Surrogate-model predictions

ML-predicted HSE06 run on monoclinic HfO2, nearest-neighbour configuration of an empty O lattice site and an extra Be atom between lattice sites finished: binding energy (attraction positive) for v_O(+2) + Be_i(+2) → v_O–Be_i(+4) = -0.74 eV
estimated HSE06 run on hafnon, HfSiO4, Ge in place of one Si atom paired with a Mg atom occupying a Hf site (remark: shallow levels aren't counted) finished: -2/-4 charge-state transition energy above the VBM = 6.55 eV
ML-predicted r2SCAN run on Hf0.5Zr0.5O2 in hafnia's polar orthorhombic form, with Hf and Zr in alternate (001) planes, 0 state of the interstitial Mn atom finished: migration enthalpy = 1.66 eV
estimated HSE06 run on 4H-SiC, P at a site normally held by Si immediately neighbouring one Cl atom in an interstitial position (remark: shallow levels aren't counted) finished: depth of the +2/0 level below the CBM = 1.24 eV
surrogate HSE06 run on alpha-SnO (space group P4/nmm), one F atom in place of a host O atom and one P atom in place of a host Sn atom side by side finished: E_B (neutral) = 0.74 eV
surrogate HSE06 run on rutile TiO2, Cr_i interstitial beside B substituting for Ti finished: complex binding energy, B_Ti(-1) + Cr_i(0) → B_Ti–Cr_i(-1) = 0.75 eV
estimated HSE06 run on quartz (SiO2) (space group P3221), Be_Si-Na_i pair finished: binding energy for Be_Si(0) + Na_i(+1) → Be_Si–Na_i(+1) = 0.67 eV
estimated HSE06 run on zinc-blende GaSb, Mn on Ga's site next to interstitial H finished: binding energy of the neutral pair = 1.19 eV
ML-estimated HSE06 run on zinc-blende GaP, Ti_Ga-Li_i pair finished: charge-conserving binding energy for Ti_Ga(0) + Li_i(+1) → Ti_Ga–Li_i(+1) = 0.13 eV
surrogate HSE06 run on hexagonal La2O3, complex of an Al atom occupying a La site and an extra, interstitial Na atom (remark: shallow levels aren't counted) finished: E(+1/0) − E_VBM = 4.78 eV
estimated r2SCAN run on cuprite Cu2O, Ga(i)^+1 finished: rate-limiting migration barrier = 0.58 eV
surrogate HSE06 run on zinc-blende AlAs, Cl on the As sublattice paired with F on the As sublattice at nearest-neighbour distance finished: binding energy (positive if they attract) (Cl_As(+2) + F_As(+2) → Cl_As–F_As(+4)) = -0.84 eV